Properties predicted by machine learning for known or invented materials (not calculations)

FrCoI3 (P63/mmc), at 300 K | ML-r²SCAN+U+rVV10 | frequency at 50% cumulative lattice thermal conductivity: 28.3 cm-1